rhombohedral OH4PbCl3 in R3 by ML-r2SCAN shifted to the HSE06 gap -> birefringence at a wavelength of 589 nm 0.033
monoclinic IrPd2Pt6 intermetallic in C2/m by ML-DFT-r2SCAN -> spin polarization P at the Fermi energy -1 %